Estimates only: a machine-learned model predicted what each named method would give, and no value below is a calculation or measurement. Some random noise has been added.

Entry for Br on O's site next to Na on Ti's site in rutile TiO2 (P42/mnm): estimated HSE06 Eb (positive means attraction) for neutral pair from neutral constituents = 3.77 eV.
Density functional theory with estimated HSE06 puts the pair binding energy for neutral defects (energy cost of separating the pair) for the H–Ca complex (H_i–Ca_Si) in 3C-SiC at 2.9 eV.
If estimated HSE06 is used for the (Sn(Al)–Ni(La)) defect complex in rhombohedral perovskite LaAlO3, the resulting binding energy (positive = bound) for neutral defects is 1.4 eV.
Estimated HSE06 predicts the binding energy (positive if they attract) (between neutral defects) for oxygen at an interstitial site next to substitutional antimony on the selenium site (O_{i}–Sb_{Se}) in cubic ZnSe to be about 1.3 eV.
For a system consisting of a vacancy of Se next to interstitial Cr in zinc-blende ZnSe (F-43m), the estimated HSE06 binding energy (positive if they attract) (between neutral defects) is 1.99 eV.
The pairing energy for neutral pair from neutral constituents (positive = bound) that estimated HSE06 assigns to the vacancy-P pair (V_Mg–P_Mg) in rock-salt MgO is about 5.72 eV.
With estimated HSE06, the binding energy (positive if they attract) (between neutral defects) for the S$_\text{i}$–N$_\text{i}$ pair in cubic diamond (carbon) is about 5.9 eV.
